Estimated by a model fitted to DFT

{"compound": "quartz-type GeO2", "system": "one Y atom in place of a host Ge atom with the Se-on-O substitution as its nearest neighbour", "method": "estimated HSE06", "remark": "shallow levels aren't counted", "depth of the +2/+1 level below the CBM [eV]": 4.12}
{"compound": "bixbyite In2O3", "space_group": "Ia-3", "system": "single La atom replacing In adjacent to a single Ge atom replacing In", "method": "ML-estimated HSE06", "remark": "shallow levels aren't counted", "depth of the +2/+1 level below the CBM [eV]": 2.34}
{"compound": "α-CaF2", "system": "Ga on Ca's site next to O on F's site", "method": "ML-HSE06", "remark": "shallow levels aren't counted", "0/-2 thermodynamic level below the CBM [eV]": 1.43}
{"compound": "beta-Ga2O3", "space_group": "C2/m", "system": "Sn_Ga substitutional defect and one Ag atom in place of a host Ga atom side by side", "method": "surrogate HSE06", "remark": "shallow levels aren't counted", "ε(+1/0) measured down from the conduction band edge [eV]": 3.02}
{"compound": "bulk hexagonal BN", "system": "single Li interstitial and a single W atom replacing B on neighbouring sites", "method": "ML-HSE06", "remark": "shallow levels aren't counted", "transition level below conduction band (+4/+3) [eV]": 5.46}
{"compound": "bulk 2H-WS2", "system": "Cr_i interstitial beside a Si atom occupying a W site", "method": "surrogate HSE06", "remark": "shallow levels aren't counted", "charge transition level (0/-1) below the conduction band minimum [eV]": 0.04}
{"compound": "wurtzite GaN", "system": "substitutional Si on the Ga sublattice next to a missing Ga atom", "method": "surrogate HSE06", "remark": "shallow levels aren't counted", "CBM-referenced depth of ε(+1/0) [eV]": 2.24}
{"compound": "zinc-blende ZnSe", "space_group": "F-43m", "system": "first-neighbour pair formed by Ti at a site normally held by Zn and substitutional In on the Zn site", "method": "estimated HSE06", "remark": "shallow levels aren't counted", "+2/+1 level below the conduction band minimum [eV]": 1.19}
{"compound": "CuAu-I ordered InGaAs2", "system": "tungsten replacing a gallium atom beside copper on the indium site, an ordered alloy", "method": "surrogate HSE06", "remark": "shallow levels aren't counted", "CBM-referenced depth of ε(+1/0) [eV]": 0.49}
{"compound": "zinc-blende GaAs", "system": "Mo on Ga's site next to Na on Ga's site", "method": "ML-estimated HSE06", "remark": "shallow levels aren't counted", "-1/-2 thermodynamic level below the CBM [eV]": 0.07}
{"compound": "monoclinic ZrO2", "space_group": "P21/c", "system": "Si on Zr's site next to interstitial Mn", "method": "ML-HSE06", "remark": "shallow levels aren't counted", "E_C − ε(+4/+3) [eV]": 3.9}
{"compound": "rutile SnO2", "system": "Mg occupying one Sn site adjacent to a single S atom replacing O", "method": "ML-estimated HSE06", "remark": "shallow levels aren't counted", "+4/+2 level below the conduction band minimum [eV]": 1.56}